Estimates, from a fitted model

# ML-estimated enthalpy of formation [eV/atom]; ML-estimated volume per atom [Å³]; ML-estimated Debye temperature [K]
Na₂Nd₂Sn₃O₁₀ -2.55 13.02 488
WPbO₃ (C2/c, monoclinic) -1.70 13.27 289
InS₃ -0.52 22.7 220
GdOI -2.96 24.6 199
ZrS₂Cl₁₂ -0.87 28.1 161
bismuth monosulfide -0.30 26.7 165
Ta₂Si₂S -0.75 15.61 401
KCl₀.₉₆I₀.₀₄ -2.25 31.9 220
Ca₃GaN₃ -0.94 16.21 472
TeHf₃ -0.53 21.8 194
K₃WN₃ -0.54 20.1 252
Zn₂SiS₄ -0.97 20.4 340
Li₄Dy₂S₅ -1.91 19.19 348
WCu₂O₅ -1.50 12.73 328
ReNbB -0.55 12.39 478
Ta₆S₃N₈ -1.16 12.87 412
cubic magnesium hexafluorozirconate -3.97 15.56 436
Zn0.1Co0.9S -0.54 15.31 365
Pr₂MnN₃ -1.37 14.36 390
ZnH8Br2O4 -1.08 12.04 262
Sr3Co2 0.09 36.1 142
Cr₃BN -0.41 9.41 721
MoO -1.40 11.21 489
C₇I₅ (P1̄, triclinic) 0.40 23.7 148